Q: What does ML-r2SCAN meta-GGA give for triclinic Rb2U3O20Br4 [P-1]?
A: The effective mass (holes) is 18 m₀.

Task: estimate the ML-r2SCAN meta-GGA result for triclinic RuGe4P4 [P1].
Answer: effective mass (holes) 0.8 m₀

Q: What does an ML model of a calculation of effective masses (r²SCAN on HSE06's structure, without spin-orbit coupling) give for Zn3Sc4O9 [C2/c]?
A: The average hole effective mass is 2.5 m₀.

Task: estimate the ML-r²SCAN+rVV10 result for rhombohedral CoFe2H3S2O4 [R3m].
Answer: effective mass (holes) 3.1 m₀

Q: What does ML-r²SCAN+rVV10 give for monoclinic BaTlB2I4 [P2/m]?
A: The effective mass (holes) is 1.8 m₀.

Q: What does ML-r2SCAN meta-GGA give for monoclinic TiNd2O5 [P2_1/c]?
A: The effective mass (holes) is 4 m₀.

Task: estimate the ML-r2SCAN meta-GGA result for triclinic AlAg2Ba2F12 [P-1].
Answer: effective mass (holes) 13 m₀

Task: estimate the ML-r2SCAN meta-GGA result for Ca4ZrN4 [P-1].
Answer: effective mass (holes) 2.9 m₀

Q: What does ML-r2SCAN meta-GGA give for orthorhombic Zn8Mg30Li2O39 [Cmmm]?
A: The effective mass (holes) is 2.0 m₀.

Task: estimate the ML-r2SCAN meta-GGA result for monoclinic Bi4Li4SrBa3S12 [P2_1/m].
Answer: effective mass (holes) 1.0 m₀

Task: estimate the ML-r²SCAN+rVV10 result for monoclinic YLiTe2 [P2/m].
Answer: effective mass (holes) 0.5 m₀

Q: What does ML-r2SCAN meta-GGA give for LiRa2BrO6 [Fm-3m]?
A: The effective mass (holes) is 3.2 m₀.

Task: estimate the ML-r²SCAN+rVV10 result for Rb4MgZnTc2BiI13 [P-1].
Answer: effective mass (holes) 4 m₀

Task: estimate the ML-r2SCAN meta-GGA result for trigonal Sn2K2Ge2O7 [P-3m1].
Answer: effective mass (holes) 1.7 m₀

Q: What does ML-r²SCAN+rVV10 give for rhombohedral HgCa4Se5 [R3m]?
A: The effective mass (holes) is 1.7 m₀.

Task: estimate the ML-r2SCAN meta-GGA result for hexagonal TlNpO5C [P6_3/mmc].
Answer: effective mass (holes) 36 m₀